# Neural-network predictions for known or invented materials (not first-principles results)

We ran ML-HSE06 with spin–orbit coupling on the In0.875Ga0.125P/Al0.5Ga0.5P interface, strained to GaAs (001) (remark: this method failed a lab check) and found that its hole barrier from the first layer into the second is 0.25 eV.
We ran ML-HSE06 with spin–orbit coupling on the In0.3125Ga0.6875As/In0.375Ga0.625As interface, strained to GaAs (001) (remark: this method failed a lab check) and found that its hole barrier from the first layer into the second is -0.02 eV.
We ran ML-HSE06 with spin–orbit coupling on the aluminum arsenide/AlAs0.3125Sb0.6875 interface, strained to Al0.0625Ga0.9375Sb (001) (remark: this method failed a lab check) and found that its hole barrier from the first layer into the second is -0.30 eV.
We ran ML-HSE06 with spin–orbit coupling on In0.125Ga0.875As0.6875P0.3125/Al0.875Ga0.125As on InP(001) (remark: this method failed a lab check) and found that its hole barrier from the first layer into the second is 0.40 eV.
We ran ML-HSE06 with spin–orbit coupling on the Al0.125Ga0.875As/AlAs0.9375P0.0625 interface, strained to GaAs (001) (remark: this method failed a lab check) and found that its hole barrier from the first layer into the second is 0.55 eV.
We ran ML-HSE06 with spin–orbit coupling on Ge/In0.0625Al0.9375As0.75P0.25 on InP(001) (remark: this method failed a lab check) and found that its hole barrier from the first layer into the second is 1.12 eV.
We ran ML-HSE06 with spin–orbit coupling on the In0.5625Ga0.4375As/Cd0.875Mg0.125S0.6875Se0.3125 interface, strained to ZnTe (110) (remark: this method failed a lab check) and found that its hole barrier from the first layer into the second is 1.25 eV.
We ran ML-HSE06 with spin–orbit coupling on In0.4375Al0.4375Ga0.125As/In0.6875Al0.3125As0.375P0.625 on Al0.1875Ga0.8125As(110) (remark: this method failed a lab check) and found that its hole barrier from the first layer into the second is 0.20 eV.
When the Ge0.875Sn0.125/AlAs0.5625Sb0.4375 interface, strained to MgS (110) is calculated with ML-HSE06 with spin–orbit coupling (remark: this method failed a lab check), the hole barrier from the first layer into the second is 0.69 eV.
We ran ML-HSE06 with spin–orbit coupling on GaAs0.375Sb0.625/Hg0.3125Zn0.6875Se0.6875Te0.3125 on InP(001) (remark: this method failed a lab check) and found that its hole barrier from the first layer into the second is 0.70 eV.
We ran ML-HSE06 with spin–orbit coupling on CdSe/CdS on GaSb(110) (remark: this method failed a lab check) and found that its hole barrier from the first layer into the second is 0.40 eV.
When In0.25Ga0.75As/AlP on InP(001) is calculated with ML-HSE06 with spin–orbit coupling (remark: this method failed a lab check), the hole barrier from the first layer into the second is 0.71 eV.
When the Zn0.3125Mg0.6875Te/Cd0.1875Mg0.8125Te interface, strained to Zn0.375Cd0.625Te (001) is calculated with ML-HSE06 with spin–orbit coupling (remark: this method failed a lab check), the hole barrier from the first layer into the second is 0.07 eV.
We ran ML-HSE06 with spin–orbit coupling on InAs/AlAs0.0625Sb0.9375 on AlAs(001) (remark: this method failed a lab check) and found that its hole barrier from the first layer into the second is -0.32 eV.
We ran ML-HSE06 with spin–orbit coupling on the In0.5Ga0.5Sb/In0.25Al0.75Sb interface, strained to InAs0.6875Sb0.3125 (001) (remark: this method failed a lab check) and found that its hole barrier from the first layer into the second is 0.39 eV.
We ran ML-HSE06 with spin–orbit coupling on the In0.3125Ga0.6875As/GaP0.5625Sb0.4375 interface, strained to GaAs (001) (remark: this method failed a lab check) and found that its hole barrier from the first layer into the second is -0.19 eV.
We ran ML-HSE06 with spin–orbit coupling on the Si0.5625Ge0.4375/Si0.625Ge0.375 interface, strained to Si (001) (remark: this method failed a lab check) and found that its hole barrier from the first layer into the second is 0.06 eV.
When CdS/GaAs0.625Sb0.375 on InP(001) is calculated with ML-HSE06 with spin–orbit coupling (remark: this method failed a lab check), the hole barrier from the first layer into the second is -1.73 eV.
We ran ML-HSE06 with spin–orbit coupling on the In0.3125Al0.6875As0.25Sb0.75/aluminum antimonide interface, strained to InAs (001) (remark: this method failed a lab check) and found that its hole barrier from the first layer into the second is 0.06 eV.
When the gallium phosphide/gallium arsenide interface, strained to Al0.1875Ga0.8125P (001) is calculated with ML-HSE06 with spin–orbit coupling (remark: this method failed a lab check), the hole barrier from the first layer into the second is -0.72 eV.
We ran ML-HSE06 with spin–orbit coupling on the In0.5625Ga0.4375As/Al0.5625Ga0.4375Sb interface, strained to InP (001) (remark: this method failed a lab check) and found that its hole barrier from the first layer into the second is -0.62 eV.
We ran ML-HSE06 with spin–orbit coupling on the Zn0.125Cd0.875Se0.625Te0.375/In0.5625Al0.4375As0.6875Sb0.3125 interface, strained to In0.6875Al0.3125Sb (001) (remark: this method failed a lab check) and found that its hole barrier from the first layer into the second is -0.57 eV.
When In0.625Al0.1875Ga0.1875As/Hg0.375Mg0.625S on InP(001) is calculated with ML-HSE06 with spin–orbit coupling (remark: this method failed a lab check), the hole barrier from the first layer into the second is 1.31 eV.
We ran ML-HSE06 with spin–orbit coupling on the Zn0.625Cd0.375S/silicon interface, strained to Ge (001) (remark: this method failed a lab check) and found that its hole barrier from the first layer into the second is -1.30 eV.